Within ML-r²SCAN+rVV10, monolayer ZrS3 on Ag(111) is found to have an unrelaxed separation energy per unit area of 0.69 J m⁻².
Within ML-r²SCAN+rVV10, ML BiOI supported on Ti(11-20) is found to have an unrelaxed separation energy per unit area of 1.50 J m⁻².
a NaTaO3/Ba0.5Sr0.5ZrO3 heterostructure, (001) orientation, at the in-plane lattice constant of KTa0.5Nb0.5O3 was studied in an ML model of a dielectric-dependent hybrid + spin-orbit coupling (remark: this method failed a lab check), where its valence band offset of NaTaO3 with respect to Ba0.5Sr0.5ZrO3 equals 0.23 eV.
a KTa0.5Sb0.5O3/CaHf0.25Ti0.75O3 heterostructure, (001) orientation, at the in-plane lattice constant of SrTiO3 was studied in an ML model of a dielectric-dependent hybrid + spin-orbit coupling (remark: this method failed a lab check), where its valence band offset of KTa0.5Sb0.5O3 with respect to CaHf0.25Ti0.75O3 equals -0.61 eV.
Within ML-hybrid DFT (HSE06), Pb4GdSb3O13 in R3m is found to have an estimated band gap of 2.53 eV.
Within ML-hybrid DFT (HSE06), Rb2O in Fd-3m is found to have an estimated band gap of 2.45 eV.
Ba2Rh2Sn in C2/c was studied in ML-PBEsol + spin-orbit coupling, where its bulk resistivity at room temperature equals 108 μΩ-cm.
Within ML-hybrid DFT (HSE06), Mg2Mn3ZnF18 in P4/nmm is found to have an electronic dielectric constant of 2.44.
Within ML-r²SCAN with hybrid band edges, an a-AlO0.33N0.78/ML WSe2 gate stack (remark: a learned potential made the glass; this method failed a lab check) is found to have a conduction-edge offset (Al1O0.33N0.78 relative to WSe2) of 0.95 eV.
Within ML-DFT (r2SCAN), the Cd3Pt/a-ZrO2 interface (remark: a learned potential made the glass; this method failed a lab check) is found to have a metal gate effective work function of 3.96 eV.
CsHoZnTe3 in Cmcm (for T = 300 K) was studied in ML-r²SCAN+rVV10, where its kL (no isotope scattering) equals 1.16 W m⁻¹ K⁻¹.
Within ML-DFT (r2SCAN), the Fe3Ir/a-Al2O3 interface (remark: a learned potential made the glass) is found to have an unrelaxed interfacial separation energy per unit area of 1.97 J m⁻².